About these data: all values are estimated by a machine-learned model of the named method and are neither calculated nor measured. Some random noise has been added.

In estimated HSE06, the neutral-pair binding energy (positive when the pair is more stable than its separate neutral parts) associated with one Cd atom in place of a host Si atom and the Ru interstitial in adjacent positions in the silicon lattice is 2.06 eV.
If estimated HSE06 is used for the first-neighbour pair formed by a single Zn interstitial and one Al atom in place of a host Si atom in Si (Fd-3m), the resulting defect-pair binding energy (all species neutral, positive for attraction) is 1.3 eV.
Q: What is the estimated HSE06 neutral-pair binding energy for Pt at a site normally held by Ge next to substitutional B on the Si site in SiGe? A: 0.11 eV.
In the estimated HSE06 description of Nb at a site normally held by Ge immediately neighbouring a single Li interstitial in SiGe (F-43m), the neutral binding energy (referenced to the two isolated neutral defects, positive if pairing is favoured) is 0.8 eV.
